interface of GaSb₀.₅As₀.₅ with Al₀.₆₈₇₅Ga₀.₃₁₂₅As₀.₃₁₂₅Sb₀.₆₈₇₅ grown on Si₀.₅Ge₀.₅(001) / ML-HSE06 + SOC (remark: this method failed a lab check) / electron barrier from the first layer into the second -0.2 eV
interface of ZnTe with CdTe grown on In₀.₃₁₂₅Ga₀.₆₈₇₅Sb(001) / ML-HSE06 + SOC (remark: this method failed a lab check) / electron barrier from the first layer into the second -0.5 eV
interface of InSb₀.₂₅P₀.₇₅ with InAs grown on GaSb(001) / ML-HSE06 + SOC (remark: this method failed a lab check) / electron barrier from the first layer into the second -0.4 eV
interface of Ga₀.₁₈₇₅In₀.₈₁₂₅As with GaP grown on InAs(001) / ML-HSE06 + SOC (remark: this method failed a lab check) / electron barrier from the first layer into the second 0.3 eV
interface of In₀.₈₁₂₅Ga₀.₁₈₇₅As₀.₅₆₂₅P₀.₄₃₇₅ with GaSb₀.₅₆₂₅As₀.₄₃₇₅ grown on InP(001) / ML-HSE06 + SOC (remark: this method failed a lab check) / electron barrier from the first layer into the second 0.4 eV
interface of InSb₀.₁₂₅As₀.₈₇₅ with CdSe grown on ZnTe(001) / ML-HSE06 + SOC (remark: this method failed a lab check) / electron barrier from the first layer into the second 0.3 eV
interface of MgS with Ga₀.₈₁₂₅In₀.₁₈₇₅P grown on GaAs(001) / ML-HSE06 + SOC (remark: this method failed a lab check) / electron barrier from the first layer into the second -0.4 eV
interface of Al₀.₂₅In₀.₇₅P with In₀.₃₇₅Ga₀.₆₂₅As₀.₈₇₅P₀.₁₂₅ grown on AlP₀.₅₆₂₅Sb₀.₄₃₇₅(001) / ML-HSE06 + SOC (remark: this method failed a lab check) / electron barrier from the first layer into the second -0.5 eV